Estimates, from a fitted model

For each compound: ML-estimated energy gap [electron volts]; ML-estimated heat of formation [eV/atom]
CsHgSb0.94Bi0.06Se3 [Cmcm] = 1.64 -0.60
In0.23TePb0.77 = 0.32 -0.36
BeCuS0.5Se0.5F = 3.24 -1.5
K2Pd0.8Rh0.2C2 = 2.39 -0.04
BaYMnIn3S8 = 1.82 -1.3
Zn2SiGeAs4 = 1.48 -0.23
Cu1.95FeGe0.37Si0.6272In0.0128Se4 = 1.53 -0.38
BaSi2CdO6 = 4.81 -2.9
BaZrSi2O7 = 6.21 -3.4
Fe2SN2O11 = 2.75 -1.0
CdS0.92O0.08 = 2.28 -0.79
Ba0.964Sr0.8H2.529I = 3.10 -1.1
TlAsPbSe3 = 0.95 -0.33
Cs2Sn(AsO3)2 = 3.74 -1.8
Be2ZnP2 = 1.60 -0.44
Rh2O2.25S0.75 = 1.19 -0.8
Yb4Mg2Tl2S9 = 2.19 -1.8
Na2PbGe4O10 = 3.77 -1.9
Ca2.25Sr0.75PN [Pnma] = 1.74 -1.2
Cd0.25Zn0.25In2.25Ag0.25Te4 = 0.84 -0.41
LiSi2As3 = 1.66 -0.29
Ba4YAgTe6 = 1.82 -1.7
Al0.35Ga0.65N = 4.14 -1.1
Ge2Ru = 0.36 -0.27
AuAg3Te1.5O0.5 = 0.64 -0.13
Zn0.2Mn0.8Ga2Se4 = 2.51 -0.79
N0.99As0.01 = 7.33 0.18
IrW6Cl14 = 2.06 -0.9
CaLa2AgN3 = 1.63 -1.1
Ba4SbAsO = 0.93 -1.7
Y4HfSe8 = 0.96 -2.0
VCr1.8S0.2O4 [Fd-3m] = 1.55 -2.4